According to ML-r2SCAN+rVV10, orthorhombic Y4MnB2Te7Se3 (Ccce, #68) has a compression modulus of 47.3 GPa.
At the ML-r2SCAN+rVV10 with HSE06 band edges level, the Pmn21 Cu2MgSiSe4(010)/R-3m B(10-11) heterojunction shows a valence band offset ΔE_v (positive if lower in B) of -0.85 eV.
At the ML-r2SCAN+rVV10 level, Pt(111) on Ta-ended TaB2(0001) (aluminium diboride structure) (remark: this method failed a lab check) shows an ideal work of separation of 6.12 J m⁻².
According to ML-r²SCAN, a neutral vacant Pa site (Va(Pa)) in tetragonal Ac3PaCo2Ni6Sb7 (I-4m2, #119) (Pa-rich) has an E_form of 3.03 eV.